In place of calculations or measurements, all entries below give a machine-learned model's estimate of what the named method would yield. Some random noise has been added.

The short answer is that the surrogate r2SCAN+rVV10 relaxed separation work (lower of the values for leaving the impurity on the film or on the substrate) for the CuAu(101)/Nb2C(01-11) (anti-CdI2 structure) interface after the addition of 3.8e14 atoms/cm² of B (remark: this method has passed no lab check, and failed one on pairs that react) is 3.6 J/m2.
The predicted pair stabilization energy (energy saved by combining two neutral defects into a neutral complex) for Bi substituting for Si directly beside an extra Nb atom between lattice sites in Si, using surrogate HSE06, is 0.3 eV.
Based on surrogate r2SCAN, the solute segregation energy (energy with the dopant at its preferred interface site less that with it in the semiconductor) for a single N interstitial at the interface of Si(110) with an overlayer of ZrSi2 (remark: an idealized interface) is estimated at -1.8 eV.
For the Rh(111)/LaPO4(010) (monazite structure) interface with 7.0e14 Al atoms per square centimetre (remark: this method failed a lab check: a work of adhesion's change between two substrates), the surrogate r2SCAN+rVV10 separation energy per unit area (after relaxation, impurity kept on the side that minimizes the energy) is 1.1 J/m².
Checked the surrogate HSE06 association energy (energy released on pairing, with all species neutral) for a pair of adjacent defects in germanium comprising the Cu-on-Ge substitution and Pd at a site normally held by Ge and got about 0.55 eV.
The value we adopt for the surrogate r2SCAN segregation energy (negative when the best interface site is more stable than a site inside the semiconductor) of In occupying one Si site in the interfacial region of amorphous ZrO1.71N0.19/SiGe3(001) (remark: an idealized interface; a learned potential made the glass) is about -0.29 eV.
Surrogate HSE06 predicts the interstitial detachment energy (cost of moving the added interstitial far from the cluster, all species neutral) for a monovacancy with four As substituted in its first shell in Ge after capturing one Mo atom in an interstitial position to be about 2.1 eV.
The pair binding strength (energy by which the neutral pair lies below its separate neutral constituents) that surrogate HSE06 assigns to Al substituting for W in the first coordination shell of an added Co atom on top of the layer in monolayer WSe2 is 3.07 eV.
Modelling substitutional Al on the Si site at the Si(001) face beneath a layer of Nb3Sn (remark: an idealized interface) with surrogate r2SCAN, one finds that the segregation energy (final minus initial energy as the dopant leaves the semiconductor interior for the best interface site) is -1.3 eV.
Within surrogate r2SCAN, the bulk-to-interface transfer energy (dopant energy at the best interface site minus that in the semiconductor) for a substitutional N atom at the interface of amorphous Al0.8Y0.2O1.5 on Ge(001) (remark: an idealized interface; a learned potential made the glass) comes to about -1.8 eV.
